| crystal | theory | grain-boundary segregation free energy ΔG_seg [eV] |
|---|---|---|
| thallium in copper at 450 K | ML-DFT (r2SCAN) | -0.8 |
| molybdenum in nickel at 550 K | ML-DFT (r2SCAN) | -0.3 |